{"compound": "AlGa2GeTe4Pd3", "space_group": "I4/mmm", "method": "ML-r2SCAN+rVV10", "modulus of rigidity (G) [GPa]": 26.5}
{"compound": "Y2OSe2", "space_group": "Ibam", "method": "ML-r²SCAN", "electron effective mass m* [m₀]": 0.43}
{"compound": "Ti2Ni9As", "space_group": "R-3m", "method": "ML-r²SCAN", "formation energy from the elements [eV per atom]": -0.32}
{"compound": "Cmcm MgTi2O5(001) on P3121 AlAsO4(01-12)", "method": "ML-r2SCAN+rVV10 with HSE06 band edges", "band offset VBM(MgTi2O5) − VBM(AlAsO4) [eV]": 0.99}